Ba3 Bi1 Sn4 (I4/mcm, tetragonal) by ML-r²SCAN -> ε″ (interband, 1.5 eV) 19.1
Ca2 Cu2 In3 (C2/m, monoclinic) by ML-r²SCAN -> ε″ (interband, 1.5 eV) 24.7
Ga4 La3 Rh2 (Cmc21, orthorhombic) by ML-r²SCAN -> ε″ (interband, 1.5 eV) 25.8
Mg2 Ni1 Y1 (F-43m, cubic) by ML-r²SCAN -> ε″ (interband, 1.5 eV) 11.7